ML-r2SCAN with HSE06 band edges predicts that the point defect F_{O} in AlWO4 (C2/m) (growth conditions most conducive to defect formation) (remark: further charges may be stable) has a formation energy with Fermi level in mid gap of -0.05 eV.
an ML model of the study of a defect (r2SCAN, against HSE06's band edges) gives the point defect Co_{i} in MgB16N16 (R3m) (remark: further charges may be stable) a defect's formation energy in mid-gap, under the growth that favours it of 5.92 eV.
an ML model of the study of a defect (r2SCAN, against HSE06's band edges) gives P on O's site in Ni4In6O13 (I-43m) (remark: further charges may be stable) a defect's formation energy in mid-gap, under the growth that favours it of 3.75 eV.
ML-r2SCAN with HSE06 band edges gives the point defect H_{i} in In2Ti2O7 (C2/m) (growth conditions most conducive to defect formation) (remark: further charges may be stable) a formation energy with Fermi level in mid gap of 0.00 eV.
an ML model of the study of a defect (r2SCAN+rVV10, against HSE06's band edges) gives the point defect Cs_{Ag} in CsAgMoS4 (I-4) (remark: further charges may be stable) a defect's formation energy in mid-gap, under the growth that favours it of 1.61 eV.
an ML model of the study of a defect (r2SCAN, against HSE06's band edges, with one trapped carrier's self-interaction removed) predicts that the point defect As_{Se} in ZnBe3Se4 (P-43m) (remark: further charges may be stable) has a defect's formation energy in mid-gap, under the growth that favours it of 0.34 eV.
an ML model of the study of a defect (r2SCAN+rVV10, against HSE06's band edges, with one trapped carrier's self-interaction removed) gives the point defect Sb_{Te} in Cd4TeSe3 (Pmm2) (remark: further charges may be stable) a defect's formation energy in mid-gap, under the growth that favours it of 0.90 eV.
ML-r2SCAN with HSE06 band edges gives the point defect Ta_{i} in Ta9VO25 (I-4) (growth conditions most conducive to defect formation) (remark: further charges may be stable) a formation energy with Fermi level in mid gap of -1.33 eV.
an ML model of the study of a defect (r2SCAN, against HSE06's band edges, with one trapped carrier's self-interaction removed) predicts that the point defect Sb_{Mo} in Ba3MoO6 (R-3) (remark: further charges may be stable) has a defect's formation energy in mid-gap, under the growth that favours it of 0.24 eV.
ML-r2SCAN+rVV10 with HSE06 band edges predicts that the point defect B_{S} in K3BS3 (P21/c) (growth conditions most conducive to defect formation) (remark: further charges may be stable) has a formation energy with Fermi level in mid gap of 4.09 eV.
an ML model of the study of a defect (r2SCAN, against HSE06's band edges) predicts that the point defect H_{i} in Bi12SnO20 (I23) (remark: further charges may be stable) has a defect's formation energy in mid-gap, under the growth that favours it of 0.19 eV.
an ML model of the study of a defect (r2SCAN, against HSE06's band edges) predicts that the point defect W_{Ta} in Li4TaSb3O12 (R3) (remark: further charges may be stable) has a defect's formation energy in mid-gap, under the growth that favours it of -0.36 eV.
ML-r2SCAN with HSE06 band edges gives the point defect Co_{i} in TlScO2 (Pmmn) (growth conditions most conducive to defect formation) (remark: further charges may be stable) a formation energy with Fermi level in mid gap of 2.03 eV.
an ML model of the study of a defect (r2SCAN, against HSE06's band edges, with one trapped carrier's self-interaction removed) predicts that the point defect H_{i} in Ge3SiO8 (P3221) (remark: further charges may be stable) has a defect's formation energy in mid-gap, under the growth that favours it of 0.35 eV.
ML-r2SCAN with HSE06 band edges gives the point defect H_{i} in SiO2 (C2/c) (growth conditions most conducive to defect formation) (remark: further charges may be stable) a formation energy with Fermi level in mid gap of 1.98 eV.
ML-r2SCAN with HSE06 band edges predicts that Al on C's site in Mg2C3 (Pnnm) (in the growth that favours it most) (remark: further charges may be stable) has a formation energy with Fermi level in mid gap of 4.13 eV.